Within ML-r²SCAN+U, La16Ga7FeIr8O48 [P-1] is found to have an estimated band gap of 0.81 eV.
Within ML-r²SCAN with HSE06 band edges, a TiAl3/ZnTe (001) stack (remark: this method failed a lab check) is found to have a φ_Bn of 1.09 eV.
Within ML-r²SCAN, a (101) slab of BaWO4 [I41/a] (from the bulk band edges) is found to have an E_vac − E_VBM of 5.97 eV.
amorphous iron-hafnium-antimony (63 at.% Fe, 28 at.% Hf and 9 at.% Sb) was studied in ML-r²SCAN+rVV10 (remark: a learned potential made the glass), where its dens. equals 10.34 g/cm3.
Ca33GePt3Au15 [I-4m2] was studied in ML-r²SCAN, where its heat of formation equals -0.70 eV per atom.
A vacant Ba site (Va_Ba) in K2Ba3Cu2Sb2S10 [C2/m] (in the growth environment that most promotes this defect) was studied in ML-r²SCAN with HSE06 band edges (remark: further charges may be stable), where its defect formation energy E^f for a mid-gap Fermi level equals 0.88 eV.
Within ML-r²SCAN, Tl in Cu at 850 K is found to have a free energy change per solute atom on segregation from the bulk to grain boundaries of -0.72 eV.
Within ML-HSE06, Cs2PbSi [I-4c2] is found to have a high-frequency dielectric constant of 7.39.
Within ML-r²SCAN+rVV10 with HSE06 band edges, monolayer SnS on PdBi2 (remark: this method failed a lab check) is found to have a φ_Bn of 0.79 eV.
Within an ML model of a dielectric-dependent hybrid + spin-orbit coupling, LaYO3/PbHfO3, coherently strained to (001)-oriented LaInO3 (remark: this method failed a lab check) is found to have a valence band offset (first layer relative to the second layer) of -0.75 eV.
amorphous In44Ag30Ti15Al11 oxide was studied in ML-r²SCAN+rVV10 (remark: a learned potential made the glass), where its Young's modulus equals 91 GPa.
BL V3GeTe6 was studied in ML-r²SCAN+rVV10 (remark: this method failed a lab check), where its work of separation W_sep equals 0.351 J/m².
Within ML-r²SCAN+rVV10, the ZrSiSe/monolayer SnSe2 contact is found to have an ideal work of separation (unrelaxed) of 0.25 J/m².
Ga0.4375In0.5625P/Ge0.15625Si0.84375, coherently strained to (001)-oriented InP was studied in ML-HSE06 + spin-orbit coupling (remark: this method failed a lab check), where its conduction band offset (second layer relative to the first layer) equals -0.56 eV.
Within ML-r²SCAN+rVV10 with HSE06 band edges, C on P's site in GeP [C2/m] (remark: further charges may be stable) is found to have an acceptor ionization energy (−/0) of 0.16 eV.
Within ML-r²SCAN+rVV10 with HSE06 band edges, the tetragonal CaHI (001)/InSe (0001) (P63/mmc) heterointerface is found to have a valence band offset (film relative to the substrate) of -1.03 eV.
Na2BaBr4 [Cmcm] was studied in ML-r²SCAN+rVV10, where its heat of formation equals -2.10 eV per atom.
a cubic LaRh2 (110) contact to tetragonal Cu2CdSnS4 (103) was studied in ML-r²SCAN+rVV10 with HSE06 band edges (remark: this method failed a lab check), where its φ_Bn equals 0.26 eV.
Within ML-r²SCAN, Zr2Ni2In [Cmmm] is found to have a shear modulus of elasticity of 52 GPa.
Within ML-HSE06 + spin-orbit coupling, AlP0.4375As0.5625/GaP0.125As0.875, coherently strained to (110)-oriented GaAs (remark: this method failed a lab check) is found to have a conduction band offset (second layer relative to the first layer) of 0.08 eV.
Within ML-r²SCAN+rVV10, BaHgNiF6 [P-31c] (remark: without LO-TO splitting) is found to have a highest phonon wavenumber at q = 0 (without LO–TO splitting) of 440 1/cm.
Within ML-r²SCAN, BaAcS2Cl [P4/mmm] is found to have a bulk modulus K of 45.2 GPa.
Within ML-r²SCAN, BaAg2F8 [Cc] is found to have a hole eff. mass of 14.7 mₑ.
W(110) on Ga2O3(100) (β-gallia structure) was studied in ML-r²SCAN+rVV10 (remark: this method failed a lab check), where its W_sep equals 1.59 J/m².